Q: What does ML-r²SCAN+rVV10 give for Ba₄IrCuZn₂ (space group P6̄m2)?
A: The interband part of Im ε(ω) at a photon energy of 1.25 eV is 20.6.

Q: What does ML-DFT (r2SCAN) give for Ti₂Ta₈Mo (space group C2/m)?
A: The interband part of Im ε(ω) at a photon energy of 1.25 eV is 22.5.

Task: estimate the ML-DFT (r2SCAN) result for Sc₃MnAl₈ (space group P3m1).
Answer: interband part of Im ε(ω) at a photon energy of 1.25 eV 34.1

Task: estimate the ML-DFT (r2SCAN) result for Ca₂LaMn₂Ga₆Cu₄ (space group Immm).
Answer: interband part of Im ε(ω) at a photon energy of 1.25 eV 30.2

Q: What does ML-DFT (r2SCAN) give for MgCuRuGe (space group F4̄3m)?
A: The interband part of Im ε(ω) at a photon energy of 1.25 eV is 12.7.

Q: What does ML-r²SCAN+rVV10 give for Ba₂Au₃InBi₄ (space group P4̄m2)?
A: The interband part of Im ε(ω) at a photon energy of 1.25 eV is 19.5.

Q: What does ML-DFT (r2SCAN) give for La₃Hf₂N₆ (space group I4/mmm)?
A: The interband part of Im ε(ω) at a photon energy of 1.25 eV is 1.29.

Task: estimate the ML-DFT (r2SCAN) result for ZrPd₂Zn (space group Fm3̄m).
Answer: interband part of Im ε(ω) at a photon energy of 1.25 eV 12.7